an ML model of a dielectric-dependent hybrid + spin-orbit coupling gives the β-AlGaO$_3$–β-Al$_{0.75}$In$_{0.5}$Ga$_{0.75}$O$_3$ heterointerface, strained to β-Al$_{0.25}$Ga$_{1.75}$O$_3$ (−201) (remark: this method failed a lab check) an E$_c$(second layer) - E$_c$(first layer) of -0.70 eV. an ML model of a dielectric-dependent hybrid + spin-orbit coupling gives Ba0.5Ca0.5HfO3/KNbO3 on PrScO3(001) (remark: this method failed a lab check) an E$_c$(second layer) - E$_c$(first layer) of -2.68 eV.